Estimated by a model fitted to DFT

Task: estimate the ML-HSE06 result for the P_O substitutional defect and Mg substituting for Hf side by side in monoclinic HfO2 (remark: shallow levels aren't counted).
Answer: +1/-1 thermodynamic level (from VBM) 3.2 eV